Calculated results with some random noise added

approximate HSE06 run on polar orthorhombic HfO2, C replacing an O atom next to a H interstitial finished: binding energy (positive if they attract) (C_O(0) + H_i(+1) → C_O–H_i(+1)) = 1.69 eV